Surrogate-model predictions

[ML-estimated r2SCAN+rVV10] Pm-3m MgAg(100) on P4/mbm Hf3Si2(100): work of separation = 2.78 J/m²
[ML-estimated r2SCAN+rVV10] cubic BAs (111)B covered by cubic LaSn3 (100) (remark: this method failed a lab check: work of separation): work of separation = 1.87 J/m²